Estimates, from a fitted model

Each compound, then its ML-estimated band-gap energy [eV]
ZnGa2TeSe2.7O0.3 = 2.18
Gd2ScTe2Br2Cl3 = 1.89
KSeLiS3 = 2.34
BiI0.21Br0.79 (C2/m) = 0.24
KLaCdTe3 = 2.00
TiNa2O3 = 4.18
Ge2Bi2S2Se3 = 0.80
RbGdCoSeS2 = 1.66
EuZn0.5Co1.5Br2 = 2.02
Ba4Bi3S8Cl = 1.43
Sr2CoPO6 = 2.14
Cs2Ir0.5Te0.5Br6 (#225) = 1.60
Yb2HgS4 = 2.12
SrZnGeSe4 = 2.45
Sb2Se0.46S2.54 (#62) = 1.50
Ag3Nb2AsSe11 (#9) = 1.13
In0.93Ni0.07TaO4 = 4.59
Ag2GaBS4 = 3.14
CdSnP1.4Sb0.6 = 0.73
Mg6Mn2Al6S19 = 3.33
Rb2CdGe3Se8 = 2.24
K10Fe4Ge4S17 = 1.95
KEuH3 = 2.02
Sr2TaPO3 = 1.56